Properties predicted by machine learning for known or invented materials:

1. C12H12Br2O16Yb2 (P-1): ML-r²SCAN+rVV10 average sound speed v_avg 2.31 km s⁻¹
2. PPtRbS₂ (#55): ML-rev-vdW-DF2 net magnetic moment μ 0.000 μ_B/atom
3. Rh₂Sn/β-Ga₂O₃(001) interface: ML-r²SCAN with HSE06 band edges (remark: this method failed a lab check) p-type Schottky barrier height 3.21 eV
4. scandium gallium cobalt oxide (Sc₃GaCo₄O₁₂) (#15), T = 300 K: ML-r²SCAN+U median group velocity of heat-carrying phonons 4.29 km s⁻¹
5. AsCa₃P (#59): ML-r²SCAN + spin-orbit coupling band gap Eg including spin-orbit coupling (r2SCAN) 1.38 eV
6. lanthanum tin carbide (La₅Sn₃C) (#193): ML-r²SCAN lowest plasma frequency ωp 0.94 eV
7. calcium protactinium nitride (Ca₂PaN₃) (#12): ML-r²SCAN density 6.36 g cm⁻³
8. intermetallic La₂MgFeSn (#123): ML-r²SCAN R(633 nm) 51.1 %
9. monoclinic HfO₂(111) with a SrNbO₃(010) overlayer: ML-r²SCAN+rVV10 shortest nearest-neighbor distance across the interface 2.06 Å
10. GaGeAsS (P3m1): ML-r²SCAN + spin-orbit coupling linear spin-splitting coefficient of the conduction band 0.1470 eV Å
11. lanthanum gold zinc silicide (La₂AuZn₄Si₃) (#115): ML-r²SCAN stiffness matrix element C33 151 GPa
12. Ba2Ca4TaAl2 (P3m1): ML-r²SCAN cohesive energy Ec 3.01 eV per atom
13. lanthanum indium germanide (La₂InGe₂) (#12): ML-r²SCAN smallest eigenvalue of the unscreened plasma frequency tensor 1.66 eV
14. intermetallic ScCu₂Zn₉ (#191): ML-r²SCAN volume-normalised absorption cross-section of a small spherical particle in water over 400–700 nm 11.2 μm²/μm³
15. Ga₃RuScSi₂Ti₂ (#38): ML-r²SCAN R(633 nm) 51.3 %
16. manganese gallium carbide (Mn₆Ga₂C) (#123): ML-r²SCAN net magnetic moment μ 0.051 μ_B/atom